Estimates, from a fitted model

For each compound: ML-estimated band-gap energy [electron volts]; ML-estimated enthalpy of formation from the elements [eV/atom]; ML-estimated Debye temperature Θ_D [K]; ML-estimated mean atomic volume [Å³]
Ba₁.₇₂₄H₂.₁₄₇ClF₀.₃, 3.9 -1.68 248 21.6
I₄LiO₁₂Y, 4.4 -1.03 257 14.83
Cl₂CsK, 8.2 -2.28 176 34.9
F₆K₂LiRh [Fm3̄m], 3.5 -2.67 372 13.35
O₄TaTm, 5.1 -3.57 403 12.04
KLiCoS2, 1.8 -1.11 273 20.6
Cs2AgBi0.35Sb0.65Br6 [Fm-3m], 2.1 -1.24 138 35.9
KLaS₄Sn, 2.7 -1.48 204 27.7
Ni₀.₇₅Cu₀.₂₅O, 2.2 -1.15 499 9.24
KSrV0.2P0.8S4, 2.4 -1.36 236 26.0
Ga0.95NIn0.05, 3.1 -0.68 608 11.69
Ca3V2AgBiO10, 2.5 -2.49 353 14.15
Na4MgGe2Se5.82S0.18, 2.6 -1.05 219 24.3
Cl₃EuRb, 3.0 -2.57 181 32.9
Re₀.₀₆W₀.₉₄O₃, 2.5 -2.15 385 13.90
SrNbGaO5, 3.7 -2.86 420 13.35
In₈Na₆Se₁₈Si₃Te₃, 2.3 -0.79 167 28.8
CaNiP₂S₇, 2.0 -0.77 265 21.0
KPtCl3, 2.2 -1.24 147 26.3
Ca₀.₅Cd₀.₅Cl₂, 5.9 -2.01 204 26.1
HNa₃O₄Te, 4.1 -1.59 313 14.01
FeN₂Si, 2.0 -0.78 692 10.37
Fe₀.₂Hg₀.₈Te, 0.34 -0.18 135 31.2
Ge₇Mg₆Ni₂S₂₀Se₂, 2.4 -0.84 303 21.9
Cu2Zn0.04Hg0.96SnS4, 0.9 -0.40 244 21.2
double perovskite Ba₂InO₆Sb, 3.1 -2.51 475 14.06
Sn₀.₆Al₀.₄O₂, 4.4 -2.39 636 10.71
Ba₂Ca₂O₆Ru, 1.1 -2.69 367 14.95
CuLa₃S₇Se [P6₃], 2.0 -1.73 283 22.8
BeP2, 1.7 -0.44 675 16.01
Ba₀.₀₂Sr₀.₉₈TaNO₂, 2.1 -2.60 478 13.07
O₂Se₂SnSr₂, 2.2 -2.13 249 22.5